Estimated by a model fitted to DFT

cubic CuI(110) on top of ZrSiO4(100) was studied in estimated r2SCAN+rVV10, where its work of separation equals 0.56 J/m².
Within estimated r2SCAN+rVV10, TiAl(101) on O-ended PtCoO2(0001) (delafossite structure) (remark: this method has passed no lab check, and failed one on pairs that react) is found to have a work of separation of 4.74 J/m².
Within estimated r2SCAN+rVV10, LiOH(001) on top of CaS(100) is found to have a work of separation of 0.44 J/m².
Within estimated r2SCAN+rVV10, Ag(100) on top of CaI2(0001) (remark: this method failed a lab check: work of separation) is found to have a work of separation of 0.32 J/m².
Within estimated r2SCAN+rVV10, Rb2P3(111) on top of RbSmSe2(0001) is found to have a work of separation of 0.24 J/m².
Within estimated r2SCAN+rVV10, LiO(10-10) on top of ZnGa2O4(111) is found to have a work of separation of 1.64 J/m².
Pm-3m ErMg(111) on Fm-3m Ir2P(100) was studied in estimated r2SCAN+rVV10, where its work of separation equals 4.63 J/m².
CuS2(100) on top of SrCl2(111) was studied in estimated r2SCAN+rVV10 (remark: this method failed a lab check: work of separation), where its work of separation equals 0.32 J/m².
I41md NbAs(101) on P6/mmm YSi2(11-20) was studied in estimated r2SCAN+rVV10, where its work of separation equals 2 J/m².
Within estimated r2SCAN+rVV10, MoN(11-20) on top of K2Te(111) (remark: this method failed a lab check: work of separation) is found to have a work of separation of 1.07 J/m².
MnPt(110) on top of HoRh(100) was studied in estimated r2SCAN+rVV10, where its work of separation equals 3.9 J/m².
Within estimated r2SCAN+rVV10, Rh(111) bonded to Y-terminated aluminium diboride-type YB2(11−21) (remark: this method has passed no lab check, and failed one on pairs that react) is found to have a work of separation of 3.52 J/m².
Within estimated r2SCAN+rVV10, Hf(0001) bonded to Mn5Si3-type Ti5Si3(10−10) (remark: this method has passed no lab check, and failed one on pairs that react) is found to have a work of separation of 4.02 J/m².
NiS(11-20) on top of MoP(0001) was studied in estimated r2SCAN+rVV10, where its work of separation equals 3.77 J/m².
Pnma LaInO3(100) on Pnma CaSnO3(001) was studied in estimated r2SCAN+rVV10, where its work of separation equals 2.71 J/m².
MoSi2(110) on top of CsHgF3(100) was studied in estimated r2SCAN+rVV10 (remark: this method failed a lab check: work of separation), where its work of separation equals 2.14 J/m².